Rough figures, taken from calculations and perturbed at random

approximate HSE06 run on m-ZrO2, complex of Ge at a Zr site and a Ge_Zr substitution finished: charge transition level (0/-2) below the conduction band minimum = 1.5 eV
approximate HSE06 run on bulk hexagonal BN, vacant N site beside an Al atom occupying a B site finished: depth of the +1/0 level below the CBM = 3.25 eV
approximate HSE06 run on rock-salt MgO, Al_Mg-Ti_Mg complex finished: energy of the +2/+1 transition below the conduction band bottom = 1.63 eV
approximate HSE06 run on rhombohedral LaAlO3, N at an O site beside N at an O site finished: depth of the +3/+2 level below the CBM = 3.79 eV